# A fitted model's guesses

We ran ML-r²SCAN with HSE06 band edges on a vacancy on the S sublattice in KBi2CuS4 (Cmc21) (in the growth limit that most favours this defect) (remark: further charges may be stable) and found that its formation energy with the Fermi level at midgap is 0.91 eV.
When GaP(110) covered by HfNi2Ga is calculated with ML-r²SCAN with HSE06 band edges (remark: this method failed a lab check), the n-type SBH is 1.16 eV.
We ran ML-HSE06+SOC on an In0.125Ga0.875As0.0625Sb0.9375/Ga0.8125In0.1875Sb heterostructure (substrate: InP(001)) (remark: this method failed a lab check) and found that its valence band lineup (In0.125Ga0.875As0.0625Sb0.9375 measured from In0.1875Ga0.8125Sb) is -0.07 eV.
We ran ML-r2SCAN meta-GGA on CsZn4P7H4Br4Cl3 (P21/c) and found that its high-frequency dielectric constant ε∞ (r2SCAN) is 3.75.
We ran ML-r²SCAN with hybrid band edges on an amorphous Er0.7Sr0.3O1.35/GaN gate stack (remark: a learned potential made the glass; this method failed a lab check; 4f levels left out) and found that its conduction band offset (Er0.7Sr0.3O1.35 minus GaN) is 1.43 eV.
We ran ML-r2SCAN meta-GGA on Mn and Li on each other's sites in LiMnN2 (I-42d) (charge: 0) and found that its E_f (close antisite pair) is 1.58 eV.
When Ca4Th3Pb2O12 (Cmcm) is calculated with ML-r²SCAN+U, the hole effective mass is 1.77 m_e.
When the (100) surface of CuV2O6 (Pbam) is calculated with ML-r²SCAN+U+rVV10, the surface energy is 0.52 J m⁻².
We ran ML-HSE06 hybrid DFT on RbMg(SeO3)F (P-62m) and found that its ε∞ is 2.49.
We ran ML-r²SCAN with hybrid band edges on amorphous Ta0.6Ca0.4O1.9 on 4H-SiC (remark: a learned potential made the glass; this method failed a lab check) and found that its conduction band offset (Ta0.6Ca0.4O1.9 minus 4H-SiC) is 0.33 eV.
When HgSnHf2O7 (Cmcm) is calculated with ML-r2SCAN meta-GGA, the ΔHf is -2.60 eV/atom.
We ran ML-r2SCAN meta-GGA on YCuCdAs2 (P3m1) and found that its bulk elastic modulus is 78 GPa.
When O vacancy in La2Ce4O11 (C2/m) is calculated with ML-HSE06 hybrid DFT (remark: further charges may be stable), the ε(+/0) − Ev is 3.35 eV.
When the (110) CaAg surface (Cmcm) is calculated with ML-r2SCAN meta-GGA, the electron work function is 2.74 eV.
We ran ML-r2SCAN meta-GGA on La3Sn7 on InP(110) and found that its energy per unit interface area is 0.02 J m⁻².
When an Al substitutional on Be in NaCl-type BeS is calculated with ML-HSE06 hybrid DFT (remark: further charges may be stable), the ε(+/0) − Ev is 2.65 eV.